Learned estimates of DFT results for materials that may not exist:

Compound, Space group, System, Theory, Valence band maximum below the vacuum level [eV]
Cs9Bi7Te8, P-6m2, "(10-10) surface plane, from the bulk band edges", ML-r2SCAN+rVV10, 3.33
Hg14GeAs21At7Br2, Pm, "(110) surface plane, from the bulk band edges", ML-HSE06, 5.20
ScInW2O8, P-3m1, "(01-12) surface, from the bulk band edges", ML-HSE06, 7.51
Cs3K9Ca2Cl16, R-3, "(10-11) surface plane, from the bulk band edges", ML-HSE06, 7.01